A fitted model's guesses for materials that may not exist (not calculations):

At the ML-r²SCAN level, Li3ZrZnAs3O12 (P-6) shows a K0 of 85 GPa.
According to ML-HSE06, melt-quenched amorphous Te0.38Ge0.28S0.18Si0.11As0.05 (remark: a learned potential made the glass) has an estimated Eg excluding tail states of 1.62 eV.
According to ML-r²SCAN, Sn4RhSc (I4/mcm) has a bare plasma frequency ωpl of 3.11 eV.
According to ML-r²SCAN, Zr3Ti14RhS30 (I-42m) has a rigidity modulus of 39.5 GPa.
At the ML-r²SCAN level, SnAu4Pd3 (Pmma) shows a bare plasma frequency ωpl of 5.12 eV.
At the ML-r2SCAN+rVV10 level, Rh(110)/SnSe monolayer shows an unrelaxed interfacial cleavage energy of 3.89 J/m².
According to ML-r2SCAN+rVV10, C6H4Cl2GeN2 (P21/c) (remark: without LO-TO splitting) has a highest Γ-point phonon frequency of 3270 cm⁻¹.
At the ML-r²SCAN level, KCsSiO3 (C2/m) shows a rigidity modulus of 15.8 GPa.